Estimates for ideal, clean interfaces

[estimated r2SCAN+rVV10] TaTe4(100) covered by VTc(100): ideal work of separation = 2.94 J/m²